{"compound": "Cd4BeSe5", "space_group": "I-4, no. 82", "method": "ML-r2SCAN+rVV10", "K [GPa]": 58}
{"compound": "CaB2As2", "space_group": "R-3m", "method": "ML-DFT-r2SCAN", "IR intensity summed over all modes [km/mol]": 1182}
{"compound": "GaAlSb2", "space_group": "I-42d, no. 122", "method": "ML-r2SCAN+rVV10", "me* along c [m_0]": 0.33}
{"compound": "LaBi5", "space_group": "Cmmm, no. 65", "method": "ML-r2SCAN+rVV10", "minimum plasma frequency [eV]": 4.59}